Machine-learning estimates, not calculations

We ran ML-predicted r2SCAN+rVV10 on the NiAs(10-11)/t-ZrO2(001) interface (remark: this method failed a lab check: work of separation) and found that its W_sep is 0.9 J/m². We ran ML-predicted r2SCAN+rVV10 on the MoGe2(100)/NiTiO3(0001) interface (remark: this method failed a lab check: work of separation) and found that its W_sep is 1.2 J/m². When the Xe(100)/KrF2(101) interface is calculated with ML-predicted r2SCAN+rVV10, the W_sep is 0.1 J/m². We ran ML-predicted r2SCAN+rVV10 on the Pd4Se(001)/RuSi(100) interface (remark: this method failed a lab check: work of separation) and found that its W_sep is 3.6 J/m². When the Pd(110)/V3Si(100) interface is calculated with ML-predicted r2SCAN+rVV10, the W_sep is 5 J/m². We ran ML-predicted r2SCAN+rVV10 on R32 Ni3Se2(10-11) on P-6m2 MoP(10-10) and found that its W_sep is 1.5 J/m². We ran ML-predicted r2SCAN+rVV10 on the TiSi-ended Ti5Si3(10−11) (Mn5Si3 structure)–Co(0001) interface (remark: this method has passed no lab check, and failed one on pairs that react) and found that its W_sep is 3.8 J/m². We ran ML-predicted r2SCAN+rVV10 on the KLaO2(10-14)/KCl(110) interface and found that its W_sep is 0.4 J/m². We ran ML-predicted r2SCAN+rVV10 on I4/mmm TiH2(101) on Pnma BaCu2Se2(100) (remark: this method failed a lab check: work of separation) and found that its W_sep is 1.3 J/m². When Cmcm NiB(111) on C2/m TaTe2(20-1) is calculated with ML-predicted r2SCAN+rVV10, the W_sep is 0.7 J/m². When the cubic ZnS(100)/PrSF(001) interface is calculated with ML-predicted r2SCAN+rVV10, the W_sep is 0.9 J/m². When Pnma BaI2(001) on P4mm BaTiO3(210) is calculated with ML-predicted r2SCAN+rVV10, the W_sep is 1 J/m². We ran ML-predicted r2SCAN+rVV10 on the Bi2Ru2O7(111)/PdTe2(0001) interface and found that its W_sep is 0.8 J/m². We ran ML-predicted r2SCAN+rVV10 on Cc Ga2Se3(010) on P-4m2 HgCdTe2(100) [zincblende (110)] and found that its W_sep is 0.4 J/m². We ran ML-predicted r2SCAN+rVV10 on the LaH2(111)/CdGeAs2(110) interface (remark: this method failed a lab check: work of separation) and found that its W_sep is 1.7 J/m². We ran ML-predicted r2SCAN+rVV10 on the HfSi(111) (FeB structure)–Pb(001) interface (remark: this method has passed no lab check, and failed one on pairs that react) and found that its W_sep is 1.4 J/m². When the LaBi(100)/Ba3P14(010) interface is calculated with ML-predicted r2SCAN+rVV10 (remark: this method failed a lab check: work of separation), the W_sep is 0.5 J/m². We ran ML-predicted r2SCAN+rVV10 on the MgAu(110)/BiAlO3(11-20) interface (remark: this method failed a lab check: work of separation) and found that its W_sep is 1.5 J/m². When Im-3m Fe(110) on Fm-3m KCl(110) is calculated with ML-predicted r2SCAN+rVV10 (remark: this method failed a lab check: work of separation), the W_sep is 0.5 J/m². When C2/m Ta2Te3(20-1) on Immm Ti3B4(001) is calculated with ML-predicted r2SCAN+rVV10, the W_sep is 1.4 J/m². When P63/mmc MoS2(0001) on R-3c NdAlO3(01-12) is calculated with ML-predicted r2SCAN+rVV10, the W_sep is 0.6 J/m². When the WP2(021)/Zr2Si(211) interface is calculated with ML-predicted r2SCAN+rVV10, the W_sep is 3 J/m². When the Ru(10-10)/InN(10-10) interface is calculated with ML-predicted r2SCAN+rVV10 (remark: this method failed a lab check: work of separation), the W_sep is 2.8 J/m². We ran ML-predicted r2SCAN+rVV10 on the WSi2(110)/Gd3BiO3(100) interface (remark: this method failed a lab check: work of separation) and found that its W_sep is 2 J/m². We ran ML-predicted r2SCAN+rVV10 on the PdGe(101)/SrAgP(10-10) interface (remark: this method failed a lab check: work of separation) and found that its W_sep is 1.3 J/m². When the Ag(111)/AlTi4N3(0001) interface is calculated with ML-predicted r2SCAN+rVV10, the W_sep is 3.6 J/m². When I4/mcm Co2B(101) on Fm-3m Li2Te(111) is calculated with ML-predicted r2SCAN+rVV10 (remark: this method failed a lab check: work of separation), the W_sep is 1.2 J/m². When the RuB2(001)/Ti2O(10-10) interface is calculated with ML-predicted r2SCAN+rVV10, the W_sep is 6.4 J/m². We ran ML-predicted r2SCAN+rVV10 on the CaTi2O4(001)/NbP(101) interface and found that its W_sep is 2.2 J/m². When the ZrSi(210) (FeB structure)–Li(110) interface is calculated with ML-predicted r2SCAN+rVV10 (remark: this method has passed no lab check, and failed one on pairs that react), the W_sep is 1.7 J/m². We ran ML-predicted r2SCAN+rVV10 on the Ta5Si3(110)/Ni3C(01-12) interface and found that its W_sep is 4.9 J/m². We ran ML-predicted r2SCAN+rVV10 on the MnBi(10-10)/TbTe(100) interface and found that its W_sep is 0.8 J/m².